Estimates from a network trained on simulations for known or invented materials (not simulated directly):

We ran ML-r2SCAN+rVV10 on Cmc2_1 Ge2ON2 (110)/Pm-3m HfIr3 (111) (remark: this method failed a lab check) and found that its work of separation is 3.0 J/m².
When F-43m ZnSe (110)/Im-3m Cs (110) is calculated with ML-r2SCAN+rVV10 (remark: this method failed a lab check), the work of separation is 0.6 J/m².